Estimated by a model fitted to DFT

[estimated HSE06] β-Ga2O3 (space group C2/m), Y_Ga-V_Ga complex: charge-neutral pair binding energy = 0.61 eV